| crystal | space group | system | theory | remark | ionization potential (IP) [eV] |
|---|---|---|---|---|---|
| rhombohedral LaRbSe2 | R-3m, #166 | (10-11) facet, from the bulk band edges | ML-HSE | - | 4.95 |
| TiPt2O6 | P42/mnm | (110) surface, from the bulk band edges | ML-HSE | - | 7.83 |
| monoclinic NbSe4 | C2/c, #15 | (11-1) facet, from the bulk band edges | ML-r²SCAN+rVV10 | - | 4.69 |
| Cs8(NO2)(N3)7 | Pmm2 | (001) surface, from the bulk band edges | ML-r²SCAN | - | 4.40 |
| monoclinic MgAg2GeO4 | Pc, #7 | (010) facet, from the bulk band edges | ML-HSE | - | 6.89 |
| tetragonal VGd2AsO8 | I4_1/a, #88 | (101) facet, from the bulk band edges | ML-r²SCAN | - | 6.25 |
| BiGeSbO6 | P42nm | (110) surface, from the bulk band edges | ML-HSE | - | 7.58 |
| triclinic CuTl12Mn3F24 | P1, #1 | (111) facet, from the bulk band edges | ML-r²SCAN | - | 4.82 |
| tetragonal Mg2SrP2 | I4/mmm, #139 | (103) facet, from the bulk band edges | ML-HSE | - | 4.12 |
| monoclinic VCa2N3 | C2/c, #15 | (311) facet, from the bulk band edges | ML-HSE | - | 4.13 |
| orthorhombic SeO2 (selenium dioxide) | Ima2, #46 | (211) facet, from the bulk band edges | ML-r²SCAN | - | 7.71 |
| rhombohedral NiTlAsO4 | R-3, #148 | (10-14) facet, from the bulk band edges | ML-HSE | - | 7.14 |
| monoclinic YSF (yttrium fluorosulfide) | P2_1/m, #11 | (100) facet, from the bulk band edges | ML-r²SCAN | - | 6.36 |
| tetragonal CdBa2N2 | I4/mmm, #139 | (111) facet, from the bulk band edges | ML-r²SCAN | - | 2.03 |
| rhombohedral Al3Ba3As5 | R-3c, #167 | (10-11) facet, from the bulk band edges | ML-HSE | - | 4.14 |
| Sr2ZrO4 | Pbam | (021) surface, from the bulk band edges | ML-r²SCAN | - | 4.54 |
| monoclinic KMnF4·H2O | C2/c, #15 | (101) facet, from the bulk band edges | ML-r²SCAN+U | - | 6.32 |
| monoclinic Ca3B2P4 | C2/c, #15 | (110) facet, from the bulk band edges | ML-HSE | - | 3.98 |
| triclinic GaS2F2 | P-1, #2 | (001) facet, from the bulk band edges | ML-r²SCAN+rVV10 | - | 6.47 |
| LuNi(CO3)2 | C2/c | (110) surface, from the bulk band edges | ML-r²SCAN+U | - | 7.08 |
| tetragonal NaSH (sodium hydrosulfide) | I4/m, #87 | (211) facet, from the bulk band edges | ML-HSE | - | 5.80 |
| monoclinic Sc4Ca6Si3Te2O22 | C2, #5 | (20-1) facet, from the bulk band edges | ML-r²SCAN | - | 5.61 |
| cubic GaInSe3 | P-43m, #215 | (110) facet, from the bulk band edges | ML-r²SCAN+rVV10 | - | 6.19 |
| triclinic PbSc4SrO8 | P-1, #2 | (01-3) facet, from the bulk band edges | ML-HSE | - | 5.61 |
| TlNdAg2S3 | Pnma | (100) surface, from the bulk band edges | ML-r²SCAN | 4f levels left out | 4.81 |
| orthorhombic MgB4O7 (magnesium tetraborate) | Pmn2_1, #31 | (110) facet, from the bulk band edges | ML-HSE | - | 8.39 |
| Ca2Bi2O2Se3 | C2/m | (20-1) surface, from the bulk band edges | ML-r²SCAN | - | 4.83 |
| monoclinic CsTaP2O8 | C2/m, #12 | (11-2) facet, from the bulk band edges | ML-r²SCAN | - | 8.25 |
| monoclinic NbAmSr2O6 | P2_1/c, #14 | (010) facet, from the bulk band edges | ML-r²SCAN | - | 4.26 |
| orthorhombic Ga6Hg5O14 | Cmc2_1, #36 | (010) facet, from the bulk band edges | ML-HSE | - | 7.52 |
| Na2ZrSn3Se6 | C2/m | (101) surface, from the bulk band edges | ML-HSE | - | 4.16 |
| Ca2IrPtF12 | P21/m | (001) surface, from the bulk band edges | ML-HSE | - | 9.27 |